# Learned estimates of DFT results for known or invented materials (not first-principles results)

La4Pd2CuY in R-3m, rhombohedral, (11-20)-oriented surface / ML-r²SCAN / surface formation energy: 0.81 J/m2
ZrCuTe in P63/mmc, hexagonal, (10-14)-oriented surface / ML-r²SCAN / surface formation energy: 0.49 J/m2
LaScAlSBr7 in C2, monoclinic, (30-1)-oriented surface / ML-r²SCAN / surface formation energy: 0.11 J/m2
ScAl5 in Cmmm, orthorhombic, (131)-oriented surface / ML-r²SCAN / surface formation energy: 1.08 J/m2
V5Ga4Si in P4/mmm, tetragonal, (104)-oriented surface / ML-r²SCAN / surface formation energy: 1.65 J/m2
Ir24Ru5 in I-43m, cubic, (100)-oriented surface / ML-r²SCAN / surface formation energy: 3.03 J/m2
Y2ReC2 in Pnma, (211) surface / ML-r2SCAN+rVV10 / surface formation energy: 1.91 J/m2
AgRe2Al in Fm-3m, cubic, (331)-oriented surface / ML-r²SCAN / surface formation energy: 1.68 J/m2